Estimated by a model fitted to DFT

At the ML-estimated HSE06 level, substitutional Zr on the Zn sublattice next to a H interstitial in zinc-blende ZnSe shows a binding energy (positive if they attract) (Zr_Zn(+2) + H_i(+1) → Zr_Zn–H_i(+3)) of -0.63 eV. At the estimated HSE06 level, the nearest-neighbour pair of N on the O sublattice and Ni occupying one Ce site in ceria (CeO2) shows a pair binding energy (N_O(+3) + Ni_Ce(-2) → N_O–Ni_Ce(+1)) of 2.54 eV. According to surrogate HSE06, the Cu_Ga-Sc_Ga pair in cubic GaSb has a binding energy evaluated at the conduction band's bottom of 0.01 eV. According to estimated HSE06, W on Sn's site next to Zn on Sn's site in rutile SnO2 has a complex binding energy, W_Sn(+2) + Zn_Sn(0) → W_Sn–Zn_Sn(+2) of 0.64 eV. According to ML-HSE06, a complex of germanium on the tin site and a missing tin atom in romarchite (SnO) has a binding energy (positive if they attract) (Ge_Sn(0) + v_Sn(-2) → Ge_Sn–v_Sn(-2)) of 0.07 eV. At the ML-estimated HSE06 level, substitutional Fe on the Ga site immediately neighbouring the Ni_i defect in β-Ga2O3 shows a binding energy (positive if they attract) (Fe_Ga(0) + Ni_i(0) → Fe_Ga–Ni_i(0)) of 0.43 eV. At the estimated HSE06 level, N at an O site paired with Sn on the Zn site in wurtzite ZnO shows a binding energy for E_F pinned at mid-gap of 1.68 eV. According to ML-predicted HSE06, the 1NN complex of interstitial Co with Si at a site normally held by Hf in hafnon, HfSiO4 has a binding energy (positive if they attract) (Fermi level at the valence band's top) of 0.9 eV. According to ML-predicted HSE06, a hydrogen interstitial beside gallium substituting for phosphorus in zinc-blende InP (F-43m) has a binding energy for Ga_P(-2) + H_i(+1) → Ga_P–H_i(-1) of 1.37 eV. According to surrogate HSE06, the N interstitial next to one Hf atom in place of a host Ga atom in wurtzite GaN has a fixed-charge binding energy (q = +2) of -0.49 eV. At the surrogate HSE06 level, a complex of substitutional B on the Ga sublattice and substitutional In on the Zn sublattice in InGaZnO4 (P2/m) (an ordered alloy) shows an equilibrium binding energy at the valence band's top of -0.02 eV. At the estimated HSE06 level, Zr occupying one Al site adjacent to Zr at a site normally held by Al in zinc-blende AlAs shows an energy lowering upon pairing, Zr_Al(0) + Zr_Al(+1) → Zr_Al–Zr_Al(+1) of 0.27 eV. At the ML-predicted HSE06 level, Sn on In's site next to interstitial Li in bixbyite In2O3 shows a charge-neutral pair binding energy of -0.35 eV. According to estimated HSE06, a nearest-neighbor pair of nitrogen in place of one silicon atom and gallium at a silicon site in zinc-blende SiGe (F-43m) (an ordered alloy) has a binding energy of the -1 complex of 0.16 eV. According to estimated HSE06, substitutional Te on the O sublattice next to a Hf vacancy in HfO2 (Pca21) has a binding energy associated with Te_O(0) + v_Hf(-2) → Te_O–v_Hf(-2) of 4.65 eV. At the estimated HSE06 level, the Zr_Al-Cu_i pair in α-Al2O3 shows a binding energy evaluated at the conduction band's bottom of 1.29 eV.